Crystal; Symmetry; Case; Method; Result
manganese metal; P4₁32; dilute solid solution of tungsten; ML-r2SCAN meta-GGA; heat of solution ΔH_sol from the pure element 0.62 eV
BaSrGaCu2P7; C2/m; -; ML-r2SCAN meta-GGA; ion-clamped dielectric constant 11.6